Surrogate-model predictions

According to surrogate r²SCAN+rVV10, a film of face-centered cubic Rh(111) on cubic Nb3Pt(111) has a work of separation (WoS) of 5.1 J m⁻².
According to surrogate r²SCAN+rVV10, a film of monoclinic In2Ge2O7(010) on NaCl-type LiI(111) has a work of separation (WoS) of 1.3 J m⁻².
According to surrogate r²SCAN+rVV10, a film of cubic LaPd3(110) on cubic Fe(100) has a work of separation (WoS) of 2.9 J m⁻².
According to surrogate r²SCAN+rVV10, a film of tetragonal FeNi(001) on cubic RuAl(100) has a work of separation (WoS) of 5.3 J m⁻².
At the surrogate r²SCAN+rVV10 level, the interface between Ta(110) and BaF2(111) (remark: this method failed a lab check: a work of adhesion's change between two substrates) shows an interfacial cleavage energy of 0.8 J m⁻².
At the surrogate r²SCAN+rVV10 level, a film of orthorhombic CoAsS(100) on cubic ZnS(100) shows a work of separation (WoS) of 0.7 J m⁻².
At the surrogate r²SCAN+rVV10 level, the interface between Ni(111) and PbWO4(001) (remark: this method failed a lab check: a work of adhesion's change between two substrates) shows an interfacial cleavage energy of 1 J m⁻².
At the surrogate r²SCAN+rVV10 level, a film of L12 PaIr3(100) on orthorhombic BaCl2(001) (remark: this method failed a lab check: work of separation) shows a work of separation (WoS) of 1 J m⁻².
At the surrogate r²SCAN+rVV10 level, a film of orthorhombic AuSn4(110) on CrB-type NiB(010) shows a work of separation (WoS) of 1.9 J m⁻².
According to surrogate r²SCAN+rVV10, a film of β-Li3Sb(111) on rhombohedral RbTbS2(10-14) has a work of separation (WoS) of 0.7 J m⁻².
According to surrogate r²SCAN+rVV10, a film of orthorhombic GeSe(100) on post-perovskite CaPtO3(010) has a work of separation (WoS) of 1.1 J m⁻².
At the surrogate r²SCAN+rVV10 level, a film of face-centered cubic Rh(110) on tetragonal Sr4P2O(001) (remark: this method failed a lab check: work of separation) shows a work of separation (WoS) of 2.3 J m⁻².
At the surrogate r²SCAN+rVV10 level, a film of CaCu5-type ThIr5(10-10) on orthorhombic YAlO3(001) (remark: this method failed a lab check: work of separation) shows a work of separation (WoS) of 2.3 J m⁻².
At the surrogate r²SCAN+rVV10 level, a film of oP10-CrB4(001) on β-Ta2N(11-2-1) shows a work of separation (WoS) of 4.5 J m⁻².
At the surrogate r²SCAN+rVV10 level, a film of orthorhombic IrSi(010) on trigonal Ag2F(01-11) shows a work of separation (WoS) of 2 J m⁻².
At the surrogate r²SCAN+rVV10 level, a film of tetragonal SrNb4O6(001) on trigonal Ag2F(10-10) shows a work of separation (WoS) of 2.3 J m⁻².
At the surrogate r²SCAN+rVV10 level, Fm-3m Ir(100) on P63/mmc ZrNi3(10-10) shows a work of separation (WoS) of 5.6 J m⁻².
At the surrogate r²SCAN+rVV10 level, a film of hexagonal Zr(10-10) on tetragonal Fe2B(211) shows a work of separation (WoS) of 4.1 J m⁻².
According to surrogate r²SCAN+rVV10, P63/mcm Zr5Al3C(10-10) on P6/mmm HfB2(0001) has a work of separation (WoS) of 5.2 J m⁻².
At the surrogate r²SCAN+rVV10 level, a film of orthorhombic Ru2Si(100) on MgCu2-type HfMo2(110) shows a work of separation (WoS) of 5.8 J m⁻².
According to surrogate r²SCAN+rVV10, a film of body-centered cubic Li(110) on trigonal Ti3O(10-10) has a work of separation (WoS) of 1.8 J m⁻².
According to surrogate r²SCAN+rVV10, a film of orthorhombic La3TaO7(110) on hexagonal BaAgP(0001) has a work of separation (WoS) of 1.9 J m⁻².
According to surrogate r²SCAN+rVV10, a film of orthorhombic BaCu2S2(101) on cubic Ge(111) has a work of separation (WoS) of 1.5 J m⁻².
At the surrogate r²SCAN+rVV10 level, a film of Co2Si-type Ni2Ge(001) on half-Heusler HoNiSb(110) (remark: this method failed a lab check: work of separation) shows a work of separation (WoS) of 2.8 J m⁻².
At the surrogate r²SCAN+rVV10 level, a film of hexagonal AlB2(0001) on rhombohedral Ti8C5(0001) shows a work of separation (WoS) of 6.8 J m⁻².
At the surrogate r²SCAN+rVV10 level, a film of face-centered cubic Au(100) on hexagonal Ti(10-10) shows a work of separation (WoS) of 4.1 J m⁻².
At the surrogate r²SCAN+rVV10 level, a film of hexagonal Be(0001) on cubic Li2S(110) (remark: this method failed a lab check: work of separation) shows a work of separation (WoS) of 0.7 J m⁻².
According to surrogate r²SCAN+rVV10, Pm-3m TiRe(111) on Fd-3m ZnAl2O4(111) (remark: this method failed a lab check: work of separation) has a work of separation (WoS) of 3.5 J m⁻².
At the surrogate r²SCAN+rVV10 level, a film of trigonal Ta2C(01-11) on TaN(10-11) (P-6m2) shows a work of separation (WoS) of 4 J m⁻².
According to surrogate r²SCAN+rVV10, a film of cubic TiN(100) on AlB2-type YbSi2(11-20) has a work of separation (WoS) of 1.1 J m⁻².
At the surrogate r²SCAN+rVV10 level, a film of Mn5Si3-type Ti5Si3(10-10) on tetragonal Cu2ZnSiTe4(110) (remark: this method failed a lab check: work of separation) shows a work of separation (WoS) of 2.4 J m⁻².
According to surrogate r²SCAN+rVV10, Pm-3m Ti3InN(111) on Pnma Nb2C(201) has a work of separation (WoS) of 4.2 J m⁻².